ML estimates (not calculations)

Calculations on LuTaO4 (space group P2/c) with ML-r2SCAN shifted to the HSE06 gap yield a long-wavelength limit of the optical refractive index n_∞ of 2.1.